Y4Cu3Si4Pd (space group Pm-3) by ML-r2SCAN meta-GGA -> speed of sound (longitudinal) 5.7 km s⁻¹
CaRh₄Ga₂Al (space group R3̄m, no. 166) by ML-r2SCAN meta-GGA -> ρλ figure of merit along the worst transport axis 27 ×10⁻¹⁶ Ω m²
Sm2ZrMn2FeGe4 (space group P-1) by ML-r2SCAN meta-GGA (remark: 4f moments left out) -> saturation magnetisation μ_0M_s 0.00 T
Hf₃Ag (space group P4₂/n, no. 86) by ML-r2SCAN+rVV10 -> magnetic moment 0.00 μ_B/atom